Estimated by a model fitted to DFT

F-43m aluminum phosphide (100) on P-43m Cu3VS4(100) by ML-predicted r²SCAN+rVV10 → interfacial work of separation 1.24 J/m²
Cmcm zirconium disilicide (010) on Fm-3m germanium telluride (100) by ML-predicted r²SCAN+rVV10 (remark: this method failed a lab check: work of separation) → interfacial work of separation 1.93 J/m²
P63/mmc Ta2GaC(0001) on P-3m1 GST(0001) by ML-predicted r²SCAN+rVV10 (remark: this method failed a lab check: work of separation) → interfacial work of separation 2.42 J/m²
P6222 niobium digermanide (10-10) on Ia-3 silver hexafluoroantimonate (110) by ML-predicted r²SCAN+rVV10 (remark: this method failed a lab check: work of separation) → interfacial work of separation 2.12 J/m²
Fd-3m iron(II,III) oxide (111) on Pm-3m SrMg(100) by ML-predicted r²SCAN+rVV10 → interfacial work of separation 2.59 J/m²
Fm-3m thorium(100) on Pm-3m MgAu(110) by ML-predicted r²SCAN+rVV10 → interfacial work of separation 2.17 J/m²
Pm-3m YMg(100) on Cmc21 bismuth metasilicate (100) by ML-predicted r²SCAN+rVV10 (remark: this method failed a lab check: work of separation) → interfacial work of separation 4.14 J/m²
Pm-3m SmRh(110) on Cmc21 Zn2PN3(100) by ML-predicted r²SCAN+rVV10 (remark: this method failed a lab check: work of separation) → interfacial work of separation 2.08 J/m²
P6/mmm aluminum diboride (10-12) on Fm-3m magnesium oxide (100) by ML-predicted r²SCAN+rVV10 (remark: this method failed a lab check: work of separation) → interfacial work of separation 1.2 J/m²
P63/mmc dysprosium(0001) on 4H silicon carbide (10-10) by ML-predicted r²SCAN+rVV10 (remark: this method failed a lab check: work of separation) → interfacial work of separation 3.85 J/m²
P63/mmc V2GaC(0001) on Fm-3m ScB12(111) by ML-predicted r²SCAN+rVV10 → interfacial work of separation 7.8 J/m²
I-42d silver aluminum sulfide (110) on P42/mnm germanium dioxide (110) by ML-predicted r²SCAN+rVV10 → interfacial work of separation 0.68 J/m²
F-43m ScNiBi(110) on Pnma CaTiO3(001) by ML-predicted r²SCAN+rVV10 → interfacial work of separation 1.07 J/m²
P63/mmc Ti2AlN(10-10) on Ibam V6Si5(011) by ML-predicted r²SCAN+rVV10 → interfacial work of separation 2.36 J/m²
P4/mmm TiAlN2(001) [rock salt (100)] on Pm-3m ZrRu(100) by ML-predicted r²SCAN+rVV10 → interfacial work of separation 3.73 J/m²
P63/mmc ZrNi3(0001) on Cmcm niobium monoboride (001) by ML-predicted r²SCAN+rVV10 → interfacial work of separation 4.56 J/m²
P63/mmc silver aluminate (11-20) on C2/c niobium pentoxide (001) by ML-predicted r²SCAN+rVV10 → interfacial work of separation 1.35 J/m²
Pnma sodium magnesium fluoride (101) on Fm-3m silver chloride (100) by ML-predicted r²SCAN+rVV10 → interfacial work of separation 0.72 J/m²
P63/mmc GaS(0001) on R-3m Sb2Te3(0001) by ML-predicted r²SCAN+rVV10 → interfacial work of separation 0.21 J/m²
R-3m Bi3Se4(0001) on Cc Cu2SiS3(010) by ML-predicted r²SCAN+rVV10 (remark: this method failed a lab check: work of separation) → interfacial work of separation 0.27 J/m²
Pm-3n V3Sb(100) on P42/mnm tin dioxide (100) by ML-predicted r²SCAN+rVV10 (remark: this method failed a lab check: work of separation) → interfacial work of separation 3.88 J/m²
Pm-3m YPt3(110) on Fm-3m cesium tellurium chloride (110) by ML-predicted r²SCAN+rVV10 (remark: this method failed a lab check: work of separation) → interfacial work of separation 1.3 J/m²
Cmcm NbB(001) on P-3m1 TiTe2(0001) by ML-predicted r²SCAN+rVV10 → interfacial work of separation 1.36 J/m²
Cmcm scandium monogermanide (111) on R-3m Ti5Al2C3(0001) by ML-predicted r²SCAN+rVV10 → interfacial work of separation 3.29 J/m²